Estimated by a model fitted to DFT

formula	method	remark	work of separation [J/m²]
Tm(10-10) on a WTe2(001) substrate	estimated r²SCAN+rVV10	-	1.68
NaErS2(0001) on an Ag3AsS4(010) substrate	estimated r²SCAN+rVV10	-	0.4
Ca(100) on a NaBr(100) substrate	estimated r²SCAN+rVV10	this method failed a lab check: work of separation	0.23
Ni3Se2(01-12) on a PdAs2(100) substrate	estimated r²SCAN+rVV10	-	1.46
Nb3Pt(100) on a BaNbO3(100) substrate	estimated r²SCAN+rVV10	-	2.74
Ni3Si(100) on a NbGa3(001) substrate	estimated r²SCAN+rVV10	-	4.36
Ru(10-10) on a RbLaS2(10-11) substrate	estimated r²SCAN+rVV10	this method failed a lab check: work of separation	1.6
Im-3m W(100) on P4/mbm V3B2(110)	estimated r²SCAN+rVV10	-	5.82